Estimates, from a fitted model

For each compound: ML-estimated bandgap [eV]; ML-estimated highest zone-center phonon frequency [cm⁻¹]; ML-estimated formation energy [eV/atom]; ML-estimated average volume per atom [Å³/atom]
Re2Sb4O11.7Se1.3 | 1.87 840 -1.39 16.55
SrMoS$_{4}$ | 2.06 500 -1.12 25.0
KNdSiS4 [P21] | 3.53 530 -1.67 25.2
Tl$_{0.8}$K$_{0.2}$Se | 1.14 200 -0.46 28.9
GaAs$_{0.86}$Bi$_{0.14}$ | 0.63 270 -0.35 23.7
K$_{2}$Co$_{3}$P$_{4}$H$_{4}$O$_{16}$ | 3.97 2200 -2.03 11.43
RbCeCdSe3 | 2.32 220 -1.59 31.3
K$_{2}$AgSbBr$_{6}$ | 2.23 190 -1.16 33.6
KGaS$_{2}$ [C2/c] | 3.65 400 -1.26 25.1
H$_{6}$I$_{3}$C$_{8}$BrO | 2.41 3200 -0.02 16.67
Os2W4Br5 | 1.00 280 -0.31 22.4
Ag3SbSe0.6O2.4 | 1.74 560 -0.65 17.02
K$_{0.8}$Fe$_{1.5}$Ni$_{0.1}$Se$_{2}$ | 0.58 310 -0.73 24.2
EuIr$_{4}$Sn$_{2}$Sb$_{4}$ | 0.35 240 -0.53 21.7
Eu$_{2}$Sn$_{2}$SeS$_{6}$ | 1.52 340 -1.24 24.2
As$_{0.06}$BaHgO$_{7}$P$_{1.94}$ | 4.00 1200 -2.42 14.08
Ta$_{0.8}$Nb$_{0.2}$AgS$_{3}$ | 0.89 410 -0.80 18.85
Sr2Zn3Se2S3 | 2.97 330 -1.53 23.1
Ga2SiTe2Se3 | 1.87 450 -0.56 27.9
Ba0.99Sn0.01Yb2Se4 [Pnma] | 1.81 200 -2.09 27.6
Rb1.2Sr0.8PdTe8 | 0.68 200 -0.55 34.1
K$_{0.3}$Cs$_{1.7}$Zn$_{3}$O$_{4}$ | 3.42 630 -1.69 16.75
SrHoAgSe$_{3}$ | 2.17 180 -1.69 25.3
KInBa$_{2}$S$_{6}$ | 2.67 410 -1.47 27.3